A fitted model's guesses.

At the ML-DFT-r2SCAN level, a neutral nickel vacancy defect in ZnInNi2Sn2 (P4/nnc) (Ni-rich) shows a formation enthalpy of 0.64 eV.
According to ML-r²SCAN with HSE06 band edges, TiPt3 on AlGaAs2(001) (remark: this method failed a lab check) has a φBn of 0.93 eV.
At the ML-DFT-HSE06 level, Mg3FeInN4 (Pna21) shows an ε∞ of 5.78.
At the ML model of a learned potential level, amorphous La58Sb42 oxide shows a dens. of 5.45 g/cm^3.